Learned estimates of DFT results for known or invented materials.

ML-r²SCAN+rVV10 with HSE06 band edges run on I4/mcm Zr2Ni(101) on Pnma Ca2Sn(100) (remark: this method failed a lab check) finished: n-type barrier height = 0.14 eV
ML-r2SCAN meta-GGA run on melt-quenched amorphous ZnO–SiO₂–Ta₂O₅–La₂O₃ (61.4 mol% ZnO, 25 mol% SiO₂, 8.5 mol% Ta₂O₅, 5.1 mol% La₂O₃) (remark: a learned potential made the glass) finished: per-atom formation energy = -2.54 eV/atom